| Compound | Space group | Method | Electronic part of the relative permittivity (ε<sub>el</sub>) |
|---|---|---|---|
| Ni<sub>2</sub>Mg<sub>3</sub>Ca<sub>3</sub>O<sub>8</sub> | P-42m | ML-r²SCAN | 4.1 |
| Be<sub>4</sub>Ac<sub>3</sub>GdO<sub>10</sub> | P4<sub>1</sub>2<sub>1</sub>2 | ML-r²SCAN | 4.1 |